Wherever a method is named below, the value is a machine-learned estimate of what it would give, not a calculation or measurement. Some random noise has been added.

Here the neutral-pair binding energy (positive when the pair is more stable than its separate neutral parts) for a defect pair in InGaAs2 with the Au interstitial next to one C atom in an interstitial position is given by ML-predicted HSE06 as about 1.25 eV.
The predicted binding energy (drop in energy from two distant neutral defects to one neutral pair) for P occupying one Al site next to the P_Al substitutional defect in wurtzite AlN, using ML-predicted HSE06, is about 0.6 eV.
When a pair of adjacent defects in bixbyite Sc2O3 comprising Cd at a site normally held by Sc and As occupying one Sc site is treated with ML-predicted HSE06, the binding energy (drop in energy from two distant neutral defects to one neutral pair) is 4.36 eV.
If you need the neutral complex binding energy for a pair of adjacent defects in α-Al2O3 comprising the vanadium interstitial and the Mo_i defect, ML-predicted HSE06 gives -0.28 eV.
ML-predicted HSE06 predicts the neutral-pair binding energy (positive when the pair is more stable than its separate neutral parts) for La2O3 (P-3m1) with a single Ba atom replacing La sitting right next to a vacant O site to be 3.94 eV.
If you need the pair binding energy for substitutional Ga on the Ge site directly beside the Cl-on-O substitution in GeO2 (P3121) (remark: all defects neutral), ML-predicted HSE06 gives about 4.8 eV.
The entry for Sn on the Al sublattice as a nearest neighbour of the Ni interstitial in Al2O3 (R-3c) records the ML-predicted HSE06 binding energy (separated minus paired, all defects neutral) as about 0.8 eV.
With exchange and correlation described by ML-predicted HSE06, the pair dissociation energy (energy needed to split the neutral pair into isolated neutral defects) for GeO2 (P3121) with Pt at an interstitial site sitting right next to a single S interstitial is about 4.5 eV.
We consider a single O vacancy with Pt at a site normally held by Hf as its nearest neighbour in Hf0.5Zr0.5O2 in hafnia's polar orthorhombic form, with Hf and Zr in alternate (001) planes (remark: all defects neutral), for which the ML-predicted HSE06 pairwise binding energy is about 4.5 eV.
At the ML-predicted HSE06 level, the pair binding energy (neutral charge states, negative if unbound) for the nearest-neighbour configuration of an interstitial Fe atom and one Ru atom in an interstitial position in zinc-blende BAs is about 1.0 eV.
Turning to the 1NN complex of Nb occupying one Si site with the Ga-on-N substitution in orthorhombic Si2N2O, the ML-predicted HSE06 binding energy (energy released when two neutral defects form a neutral pair) amounts to 5.7 eV.
